Surrogate-model predictions for materials that may not exist (not calculations).

crystal	space group	theory	elastic constant (C12) [GPa]
Li2RuGa	F-43m	ML-r2SCAN meta-GGA	78
Li8P2Se	I41md	ML-r2SCAN meta-GGA	12